Surrogate-model predictions

Fe(100) [Im-3m] on a ScSe(100) [Fm-3m] substrate was studied in ML-estimated r2SCAN+rVV10, where its work of separation equals 1.99 J/m².

TmAu(110) [Pm-3m] on a NiAs(10-11) [P63/mmc] substrate was studied in ML-estimated r2SCAN+rVV10, where its work of separation equals 2.8 J/m².

Fm-3m Ir(111) on Cmcm ZrSi(001) was studied in ML-estimated r2SCAN+rVV10, where its work of separation equals 4.56 J/m².

ZrTe3(001) [P21/m] on a GaSb(100) [F-43m] substrate was studied in ML-estimated r2SCAN+rVV10 (remark: this method failed a lab check: work of separation), where its work of separation equals 0.39 J/m².